monolayer α-In2Se3 (octahedral In down) on PdTe2 by ML-r2SCAN+rVV10 -> unrelaxed work of separation 0.33 J/m²
InSe monolayer supported on Ag(111) by ML-r2SCAN+rVV10 -> unrelaxed work of separation 0.59 J/m²
ZrS$_3$ monolayer supported on TiN(100) by ML-r2SCAN+rVV10 -> unrelaxed work of separation 1.31 J/m²
monolayer PtTe2 on VSe2 by ML-r2SCAN+rVV10 -> unrelaxed work of separation 0.32 J/m²
MoSi$_2$N$_4$ monolayer supported on Ir(100) by ML-r2SCAN+rVV10 -> unrelaxed work of separation 0.54 J/m²
BiOI monolayer supported on ZrSiTe by ML-r2SCAN+rVV10 -> unrelaxed work of separation 0.22 J/m²
MoSi$_2$N$_4$ monolayer supported on NbC(100) by ML-r2SCAN+rVV10 -> unrelaxed work of separation 0.46 J/m²
MoSe$_2$ monolayer supported on TaN(100) by ML-r2SCAN+rVV10 -> unrelaxed work of separation 1.36 J/m²
MoSSe monolayer (S side down) supported on NbS$_2$ by ML-r2SCAN+rVV10 -> unrelaxed work of separation 0.34 J/m²
PbI$_2$ monolayer supported on NbSe$_2$ by ML-r2SCAN+rVV10 -> unrelaxed work of separation 0.20 J/m²
monolayer ZrNCl on RhTe2 by ML-r2SCAN+rVV10 -> unrelaxed work of separation 0.22 J/m²
PtTe$_2$ monolayer supported on Rh(100) by ML-r2SCAN+rVV10 -> unrelaxed work of separation 2.18 J/m²
monolayer ZrSe3 on Ru(10-11) by ML-r2SCAN+rVV10 -> unrelaxed work of separation 2.81 J/m²
monolayer ZrSe2 on Sb(01-12) by ML-r2SCAN+rVV10 -> unrelaxed work of separation 0.36 J/m²
GaS monolayer supported on ZrN(100) by ML-r2SCAN+rVV10 -> unrelaxed work of separation 1.45 J/m²
SnSe monolayer supported on CoSi$_2$(111) by ML-r2SCAN+rVV10 -> unrelaxed work of separation 0.94 J/m²
h-BN monolayer supported on Ti$_3$C$_2$Cl$_2$ by ML-r2SCAN+rVV10 -> unrelaxed work of separation 0.26 J/m²
monolayer SnS on In(001) by ML-r2SCAN+rVV10 -> unrelaxed work of separation 0.47 J/m²
WSe$_2$ monolayer supported on NiSi$_2$(111) by ML-r2SCAN+rVV10 -> unrelaxed work of separation 0.36 J/m²
monolayer BiOI on Mg(10-10) by ML-r2SCAN+rVV10 -> unrelaxed work of separation 0.33 J/m²
WSe$_2$ monolayer supported on CoSi$_2$(110) by ML-r2SCAN+rVV10 -> unrelaxed work of separation 0.51 J/m²
MoTe$_2$ monolayer supported on NiTe$_2$ by ML-r2SCAN+rVV10 -> unrelaxed work of separation 0.31 J/m²
GeS monolayer supported on Bi(01-12) by ML-r2SCAN+rVV10 -> unrelaxed work of separation 0.41 J/m²
InSe monolayer supported on Ir(110) by ML-r2SCAN+rVV10 -> unrelaxed work of separation 2.06 J/m²